Estimated by a model fitted to DFT

Within surrogate r²SCAN+rVV10, a SrTiO₃(110) [Pm3̄m]/Li₂Te(111) [Fm3̄m] stack is found to have an interface separation energy of 0.63 J/m^2. P-6m2 NbN(10-10) on P42/mnm GeO2(100) was studied in surrogate r²SCAN+rVV10 (remark: this method failed a lab check: work of separation), where its interface separation energy equals 1.15 J/m^2. a V(110) [Im3̄m]/AuSn(0001) [P6₃/mmc] stack was studied in surrogate r²SCAN+rVV10, where its interface separation energy equals 3.3 J/m^2. Pbam Ca2SnO4(101) on R-3m AgScO2(01-12) was studied in surrogate r²SCAN+rVV10, where its interface separation energy equals 1.25 J/m^2. a Gd₂BiO₂(001) [I4/mmm]/Dy₂O₂Te(103) [I4/mmm] stack was studied in surrogate r²SCAN+rVV10 (remark: this method failed a lab check: work of separation), where its interface separation energy equals 1.5 J/m^2. Within surrogate r²SCAN+rVV10, AgMg(110) on SrO(110) (rock salt structure) (remark: this method failed a lab check: a work of adhesion's change between two substrates) is found to have a work of interfacial separation per unit area of 1.37 J/m^2. a Cr(100) [Im3̄m]/LaCuO₂(011̄2) [R3̄m] stack was studied in surrogate r²SCAN+rVV10 (remark: this method failed a lab check: work of separation), where its interface separation energy equals 1.66 J/m^2. a Sb₂Te(0001) [P3̄m1]/PbSe(100) [Fm3̄m] stack was studied in surrogate r²SCAN+rVV10 (remark: this method failed a lab check: work of separation), where its interface separation energy equals 0.32 J/m^2. a Ni₃B(011) [Pnma]/Hf₅Te₄(110) [I4/m] stack was studied in surrogate r²SCAN+rVV10, where its interface separation energy equals 2.47 J/m^2. Pmc21 ScAlN2(100) [wurtzite (11-20)] on Pna21 CdP2(110) was studied in surrogate r²SCAN+rVV10, where its interface separation energy equals 1.02 J/m^2. Within surrogate r²SCAN+rVV10, a V(100) [Im3̄m]/VNi₃(112) [I4/mmm] stack is found to have an interface separation energy of 4.53 J/m^2. Within surrogate r²SCAN+rVV10, a Pt₂Si(101) [I4/mmm]/ScTe(101̄0) [P6₃/mmc] stack is found to have an interface separation energy of 1.36 J/m^2.